Approximate values: calculated results with some random noise added.

Approximate r²SCAN+rVV10 with HSE06 band edges puts the E_v(WS2) - E_v(MgAl2Se4) for MgAl2Se4 on WS2 (remark: this method failed a lab check: barrier for holes) at -0.61 eV.
Method: approximate r2SCAN; property: grain boundary segregation free energy; structure: N-doped Pt at 800 K; value: -0.50 eV.
Applied to wide sample 9 of the Si/amorphous Ti0.50Si0.50 junction with Si replaced by Se at site 8 of the film (coordination shell of 5 Ti and 3 Si), approximate HSE06 with spin–orbit coupling gives the segregation energy relative to the bulk as about -1.6 eV.
The binding energy E_b (neutral defects, energy cost of separating the pair) for Si on Ga's site next to a vacancy of As in zinc-blende GaAs (F-43m) (remark: Si_Ga–v_As can rearrange into a lower defect; v_As can rearrange into a lower defect), according to approximate HSE06, is about 1.21 eV.
The approximate r2SCAN number for the segregation energy from bulk In0.25Ga0.75As of interstitial F at the In0.25Ga0.75As/GaAs(001) interface (1.56×10¹⁴ per cm²) is about -0.04 eV.
System: the phosphorus dopant occupying germanium site 6, surrounded by 7 Ti, 1 Ge and 1 Si, in the film of an a-Ti0.50(Si,Ge)0.50-on-Si0.5Ge0.5 contact (sample 4); functional: approximate HSE06 (VASP, unrelaxed); segregation energy relative to the bulk: about -1.51 eV.
